Surrogate-model predictions

Crystal & Functional & Remark & Work of separation W_sep [J/m^2] \\
\hline
hexagonal Ti(101̄1)/cubic Mo₃Ge(111) interface & surrogate r²SCAN+rVV10 & - & 4.9 \\
cubic BaSnO₃(110)/orthorhombic Ag₂O₃(010) interface & surrogate r²SCAN+rVV10 & - & 1.8 \\
cubic PtP₂(100)/cubic BaSnO₃(100) interface & surrogate r²SCAN+rVV10 & - & 2.3 \\
P6/mmm TaB2(10-11) on C2/c CaGa4O7(20-1) & surrogate r²SCAN+rVV10 & this method failed a lab check: work of separation & 1.2 \\
Fm-3m MgS(100) on Fd-3m MgAl2O4(100) & surrogate r²SCAN+rVV10 & - & 1.3 \\
orthorhombic IrSi(101)/TiSi₂(001) [Fddd] interface & surrogate r²SCAN+rVV10 & - & 3.3 \\
orthorhombic Zr₂Se(010)/fcc Pt(111) interface & surrogate r²SCAN+rVV10 & - & 4.6 \\
tetragonal NbAs(101)/cubic MgAg(111) interface & surrogate r²SCAN+rVV10 & - & 2 \\